crystal & symmetry & functional & birefringence in the long-wavelength limit \\
\hline
TiAgNa$_{2}$Cl$_{6}$ & R3, no. 146 & ML-r²SCAN+U shifted to the HSE06 gap & 0.0088 \\
C$_{16}$H$_{12}$O$_{5}$Mg & P2/c, no. 13 & ML-r²SCAN+rVV10 shifted to the HSE06 gap & 0.49 \\
V$_{3}$ScBa$_{3}$O$_{12}$ & P1, no. 1 & ML-r²SCAN shifted to the HSE06 gap & 0.051 \\
CsTcCl8 & P1 & ML-r²SCAN shifted to the HSE06 gap & 0.36 \\
La3N2Cl3 & Cmmm & ML-r²SCAN+rVV10 shifted to the HSE06 gap & 0.110 \\
MoTa$_{2}$O$_{8}$ & P$\bar{3}$m1, no. 164 & ML-r²SCAN+rVV10 shifted to the HSE06 gap & 0.059 \\
NpHg$_{2}$F$_{8}$ & C2/m, no. 12 & ML-r²SCAN shifted to the HSE06 gap & 0.121 \\
Sn$_{13}$BaO$_{18}$ & P$\bar{1}$, no. 2 & ML-r²SCAN+U shifted to the HSE06 gap & 0.077 \\
BiLiTeS & R3m, no. 160 & ML-r²SCAN shifted to the HSE06 gap + spin-orbit coupling & 0.40 \\
C11H16Cl2N2ScPdS & P-1 & ML-r²SCAN+rVV10 shifted to the HSE06 gap & 0.220 \\
Ni$_{7}$Zn$_{17}$O$_{24}$ & Pmm2, no. 25 & ML-r²SCAN shifted to the HSE06 gap & 0.0178 \\
HgMgCl$_{2}$ & R$\bar{3}$m, no. 166 & ML-r²SCAN shifted to the HSE06 gap + spin-orbit coupling & 0.27 \\